Values estimated by a neural network for known or invented materials:

CaNi2AuIn in P4/mmm, no. 123 | ML-r²SCAN | C11: 131 GPa